# A fitted model's guesses

lithium potassium sulphate [Pna21], at 300 K by ML-DFT (r2SCAN) -> lattice thermal conductivity κl in the absence of isotopic disorder 0.87 W/mK